Estimates for ideal, clean interfaces

{"compound": "rhombohedral CaCN2(01-12) on top of tetragonal InGaSb2(112) [zincblende (110)]", "method": "ML-r²SCAN+rVV10", "work of separation [J/m²]": 0.34}